Output of a DFT surrogate (not first-principles results).

With ML-RPBE, we obtain for a (11-22)-oriented surface of CsRbSnS₃ (space group P312) a RPBE ΔE_ads(*N) of 2.04 eV.
Calculations on CuHgMn2O6 (space group P1) with ML-DFT-r2SCAN yield a predicted band gap of 0.54 eV.
With ML-DFT-r2SCAN, we obtain for ZrRuB (space group P-62m) a ΔHf of -0.77 eV per atom.
With ML-DFT-HSE06, we obtain for a (1 1 0)-oriented surface of Na₂Si₄O₉ (space group P-42₁m) (from the bulk band edges) an E_vac − E_VBM of 8.07 eV.
Calculations on Au3Ga on amorphous ZrO2 with ML-DFT-r2SCAN (remark: a learned potential made the glass) yield an unrelaxed work of adhesion of 0.97 J/m².
With ML-r2SCAN with HSE06 band edges, we obtain for WNi4 on InGaAs2(001) (remark: this method failed a lab check) an Ec − EF at the interface of 0.03 eV.
Calculations on a PbTi₀.₇₅Zr₀.₂₅O₃/SrSnO₃ heterostructure, pseudomorphic on KNbO₃(001) with an ML model of a dielectric-dependent hybrid with spin–orbit coupling (remark: this method failed a lab check) yield a band offset CBM(SrSnO₃) − CBM(PbZr₀.₂₅Ti₀.₇₅O₃) of 0.39 eV.
Calculations on the crystalline MoRe–a-Al₂O₃ interface with ML-DFT-r2SCAN (remark: a learned potential made the glass) yield an unrelaxed work of adhesion of 2.35 J/m².